# Output of a DFT surrogate for known or invented materials (not first-principles results)

BaTb2YBe2Cd2Pd5 in P3m1, (01-12) surface by ML-RPBE → RPBE ΔE_ads(*H) -0.4 eV
(0001) Sc4SbN2S surface in P-6m2, #187 by ML-RPBE → OOH adsorption energy (RPBE) 1.8 eV
(110) LiSeIn2 surface in Fm-3m, #225 by an ML model of the study of adsorption in HSE06+D4 (starting from r2SCAN's structures) → H adsorption energy (HSE06+D4) 0.2 eV
(0001) NaMgScTeSe2 surface in R-3m, #166 by ML-DFT (r2SCAN) → oxygen adsorption energy calculated with the r²SCAN functional 1.4 eV
(100) GeRu7S16 surface in Immm, #71 by an ML model of the study of adsorption in HSE06 (starting from r2SCAN's structures) → sulfur adsorption energy calculated with the HSE06 hybrid functional -0.1 eV
(110) CaFe7O12 surface in Im-3, #204 by ML-DFT (r2SCAN) → r2SCAN Ead(NH3) -1.3 eV
(001) NiPt9Ga2 surface in P4/mmm, #123 by an ML model of the study of adsorption in HSE06 (starting from r2SCAN's structures) → NH3 adsorption energy (HSE06) -1.0 eV
(131) La8Mg2Ag surface in C2/m, #12 by ML-DFT (r2SCAN) → r2SCAN Ead(CO) -2.8 eV